ML estimates for known or invented materials

- Ca3AlSb4F21 in Cc: ML-r2SCAN+rVV10 predicted band-gap energy 5.2 eV